| Formula | Symmetry | System | Theory | Result |
|---|---|---|---|---|
| Sc-Mn-Pd compound ScMnPd2 | Fm-3m | - | ML-DFT-r2SCAN | luminous transmittance T_lum for a 10 nm thin film 47.5 % |
| rubidium yttrium fluoride (Rb2YF5) | P4/mmm | - | ML-r²SCAN+U shifted to the HSE06 gap | long-wavelength refractive index 1.399 |
| Li-Nb-Ni-Ag compound LiNb18Ni15Ag2 | Cmmm | - | ML-DFT-r2SCAN | width of the photon-energy range with hyperbolic dispersion 0.000 eV |
| MgIn2F8 | C2/m | at 300 K | ML-DFT-r2SCAN | median heat-carrier speed 2.68 km/s |
| rhodium tin arsenide (Rh2SnAs) | Pmn21 | - | ML-DFT-r2SCAN | bare Drude plasma energy 3.32 eV |
| Y3GaO6 | R-3 | - | ML-r²SCAN shifted to the HSE06 gap | long-wavelength refractive index 1.90 |
| cesium calcium magnesium oxide (CsCaMg12O4) | P-62m | - | ML-DFT-r2SCAN | compressional wave velocity 5.27 km/s |
| SrVO3Br | Pnma | - | ML-DFT-r2SCAN | ωLO,max at Γ 1020 cm⁻¹ |